Machine-learning estimates, not calculations

surrogate r2SCAN+rVV10 predicts that a cubic PdAs2(111)/rhombohedral UO2F2(0001) junction (remark: this method failed a lab check: work of separation) has a W_sep of 0.66 J/m². surrogate r2SCAN+rVV10 gives an orthorhombic Pd3S(111)/tetragonal MoB(001) junction a W_sep of 3.55 J/m².